Surrogate-model predictions (not simulated directly).

Formula, Method, Remark, Modulus of elasticity in tension [GPa]
amorphous Si54Al41Ca5 oxide, ML-r2SCAN+rVV10, a learned potential made the glass, 83
a-Sn29Ge9S62, ML-r2SCAN+rVV10, a learned potential made the glass, 26
amorphous Ag95S5 oxide, ML-r2SCAN+rVV10, a learned potential made the glass, 53
a-In7As10Te10S73, ML-r2SCAN+rVV10, a learned potential made the glass, 16
amorphous Zn63Si21W16 oxide, ML-r2SCAN+rVV10, a learned potential made the glass, 70
amorphous Ga72Sb28 oxide, ML-r2SCAN+rVV10, a learned potential made the glass, 114
a-Sn17Ge48Te35, ML-r2SCAN+rVV10, a learned potential made the glass, 40
Ni77Al15P8 metallic glass, ML-r2SCAN meta-GGA, a learned potential made the glass; the modulus is about 15% above a fully relaxed glass's, 122